Machine-learning estimates, not calculations

Compound  Method  Remark  Work of separation [J/m²]
Fm-3m HoTe(100) on top of I-42d CuInTe2(110)  estimated r2SCAN+rVV10  this method failed a lab check: work of separation  0.83
P63/mmc Hf(0001) on P4/mmm TaRu(101)  estimated r2SCAN+rVV10  -  4.44
Pbam PbZrO3(001) on top of Fm-3m CaS(100)  estimated r2SCAN+rVV10  -  1.71
Pm-3n V3Ge(100) on top of R-3m NaHF2(11-20)  estimated r2SCAN+rVV10  this method failed a lab check: work of separation  0.89
Fd-3m Ti2C(111) on top of Pnma Ru2Si(001)  estimated r2SCAN+rVV10  -  5.27
P63/mmc ScAl3C3(0001) on top of R-3 NaBiO3(0001)  estimated r2SCAN+rVV10  -  3.68
Im-3m Nb(100) on top of Pbcn V2C(010)  estimated r2SCAN+rVV10  -  4.57
P63/mmc Ti(10-11) on top of P4/nmm ThOS(001)  estimated r2SCAN+rVV10  this method failed a lab check: work of separation  2.46
P-4m2 HgCdTe2(112) [zincblende (110)] on top of Pm-3m PbTiO3(110)  estimated r2SCAN+rVV10  -  0.39
Immm V3B4(110) on P63/mmc MnSb(10-10)  estimated r2SCAN+rVV10  -  2.47
Im-3m Ta(100) on top of P4/nmm TaMoN(001)  estimated r2SCAN+rVV10  -  2.72
P6/mmm AlB2(10-12) on Cmcm TiSi2(001)  estimated r2SCAN+rVV10  -  2.25
P213 RhSi(111) on P63/mmc C(0001)  estimated r2SCAN+rVV10  -  0.62
P42/n Zr3Si(100) on top of I-42d ZnGeP2(100)  estimated r2SCAN+rVV10  this method failed a lab check: work of separation  3.4
P63/mmc Sc2O2S(0001) on P63/mmc LaSeF(0001)  estimated r2SCAN+rVV10  -  0.84
Fm-3m TbN(100) on top of C2/m Y2Si2O7(010)  estimated r2SCAN+rVV10  -  1.34
P63/mmc Be(0001) on top of P-62m TaN(11-20)  estimated r2SCAN+rVV10  -  2.47
Fd-3m ZrMo2(100) on top of P63mc GaN(10-10)  estimated r2SCAN+rVV10  this method failed a lab check: work of separation  3.21
Pbcn Mo2C(111) on Pna21 BeSiN2(010)  estimated r2SCAN+rVV10  this method failed a lab check: work of separation  2.56
P63/m Nb3S4(10-10) on top of P213 RhSi(110)  estimated r2SCAN+rVV10  -  1.78
C2/m AlNbO4(001) on I4/mmm La2O2Te(101)  estimated r2SCAN+rVV10  -  0.62
R3c BiAlO3(11-20) on top of Fd-3m C(110)  estimated r2SCAN+rVV10  -  2.2
Pm-3m NdZn(110) on top of Cmcm InI(010)  estimated r2SCAN+rVV10  this method failed a lab check: work of separation  1.16
Fm-3m Ar(100) on top of R-3c Al2O3(11-23)  estimated r2SCAN+rVV10  -  0.19
Fm-3m ScSb(100) on I4/mcm TiSb2(110)  estimated r2SCAN+rVV10  -  1.01
P-4m2 InGaAs2(100) [zincblende (110)] on top of Fddd SrN6(011)  estimated r2SCAN+rVV10  -  0.57
I4/mmm Pt2Si(100) on top of Fm-3m Al(100)  estimated r2SCAN+rVV10  -  3.18
Pnma FeB(210) on top of Fd-3m ZnAl2O4(100)  estimated r2SCAN+rVV10  this method failed a lab check: work of separation  1.75
Pm-3m HoHg(111) on Pm-3m YbIn(111)  estimated r2SCAN+rVV10  -  2.64
R-3m LiPb(10-11) on top of P63/mmc Tc(10-11)  estimated r2SCAN+rVV10  -  2.52
Pm-3m TbHg(100) on top of I4/mmm TiAl3(112)  estimated r2SCAN+rVV10  -  2.63
R-3m Bi(0001) on top of I4/mmm Gd2BiO2(001)  estimated r2SCAN+rVV10  -  1.37